Output of a DFT surrogate for materials that may not exist

compound	space group	system	theory	remark	formation energy with Fermi level in mid gap [eV]
cubic CdZn<sub>7</sub>Se<sub>8</sub>	F-43m	I<sub>Se</sub> defect, at the defect's most favorable μ limit	ML-r2SCAN with HSE06 band edges	further charges may be stable	0.46
Be2TeSe	I-42d	F on Se's site, in the growth that favours it most	ML-r2SCAN with HSE06 band edges	further charges may be stable	2.26